Formula & Functional & Remark & Result \\
\hline
In0.1875Al0.8125P/Al0.4375Ga0.5625Sb heterojunction grown on InP(001) & ML-HSE06+SOC & this method failed a lab check & band offset VBM(In0.1875Al0.8125P) − VBM(Al0.4375Ga0.5625Sb) -1.24 eV \\
GaAs0.9375Sb0.0625/Al0.3125Ga0.6875As0.6875P0.3125 on Ge(110) & ML-HSE06+SOC & this method failed a lab check & band offset VBM(GaAs0.9375Sb0.0625) − VBM(Al0.3125Ga0.6875As0.6875P0.3125) 0.40 eV \\
Mg0.0625Cd0.0625Zn0.875O/In0.1875Al0.8125N heterojunction grown on GaN(10−10) & ML-HSE06+SOC & this method failed a lab check & band offset VBM(Mg0.0625Cd0.0625Zn0.875O) − VBM(In0.1875Al0.8125N) 0.36 eV \\
In0.5625Ga0.4375As/In0.25Ga0.75As heterojunction grown on AlAs0.625Sb0.375(110) & ML-HSE06+SOC & this method failed a lab check & band offset VBM(In0.5625Ga0.4375As) − VBM(In0.25Ga0.75As) -0.01 eV \\
In0.625Ga0.375As/In0.6875Al0.3125P heterojunction grown on In0.875Ga0.125P(001) & ML-HSE06+SOC & this method failed a lab check & band offset VBM(In0.625Ga0.375As) − VBM(In0.6875Al0.3125P) 0.62 eV \\
Si0.875Ge0.125/Si0.8125Ge0.1875 heterojunction grown on Ge(001) & ML-HSE06+SOC & this method failed a lab check & band offset VBM(Si0.875Ge0.125) − VBM(Si0.8125Ge0.1875) -0.03 eV \\
InAs/In0.0625Ga0.9375As0.125Sb0.875 heterojunction grown on GaSb(001) & ML-HSE06+SOC & this method failed a lab check & band offset VBM(InAs) − VBM(In0.0625Ga0.9375As0.125Sb0.875) -0.54 eV \\
AlAs0.625P0.375/In0.5Al0.3125Ga0.1875P heterojunction grown on GaAs(001) & ML-HSE06+SOC & this method failed a lab check & band offset VBM(AlAs0.625P0.375) − VBM(In0.5Al0.3125Ga0.1875P) -0.02 eV \\
ZnSe/In0.25Al0.75P on GaSb(110) & ML-HSE06+SOC & this method failed a lab check & band offset VBM(ZnSe) − VBM(In0.25Al0.75P) -0.27 eV \\
In0.5625Al0.4375Sb/GaSb heterojunction grown on InAs0.8125Sb0.1875(001) & ML-HSE06+SOC & this method failed a lab check & band offset VBM(In0.5625Al0.4375Sb) − VBM(GaSb) -0.11 eV \\
Al0.1875Ga0.8125N/Mg0.0625Zn0.9375O heterojunction grown on GaN(0001) & ML-HSE06+SOC & this method failed a lab check & band offset VBM(Al0.1875Ga0.8125N) − VBM(Mg0.0625Zn0.9375O) -0.19 eV \\
Hg0.1875Cd0.0625Mg0.75S0.875Se0.125/In0.75Al0.25P heterojunction grown on GaAs(001) & ML-HSE06+SOC & this method failed a lab check & band offset VBM(Hg0.1875Cd0.0625Mg0.75S0.875Se0.125) − VBM(In0.75Al0.25P) -1.20 eV \\
In0.625Al0.1875Ga0.1875As/In0.25Al0.75As0.8125Sb0.1875 heterojunction grown on InP(001) & ML-HSE06+SOC & this method failed a lab check & band offset VBM(In0.625Al0.1875Ga0.1875As) − VBM(In0.25Al0.75As0.8125Sb0.1875) 0.06 eV \\
InAs/In0.5625Al0.4375P0.375Sb0.625 heterojunction grown on InP(001) & ML-HSE06+SOC & this method failed a lab check & band offset VBM(InAs) − VBM(In0.5625Al0.4375P0.375Sb0.625) -0.29 eV \\
In0.9375Ga0.0625As/GaAs on GaAs(001) & ML-HSE06+SOC & this method failed a lab check & band offset VBM(In0.9375Ga0.0625As) − VBM(GaAs) 0.33 eV \\
In0.25Ga0.75P/Si0.8125Ge0.1875 on Si(001) & ML-HSE06+SOC & this method failed a lab check & band offset VBM(In0.25Ga0.75P) − VBM(Si0.8125Ge0.1875) -0.18 eV \\